Machine-learning estimates, not calculations

| Crystal | Symmetry | Case | Method | Migration barrier [eV] |
|---|---|---|---|---|
| carborundum | P63mc | Ta interstitial migration, 4H, singly positive | estimated r²SCAN | 2.2 |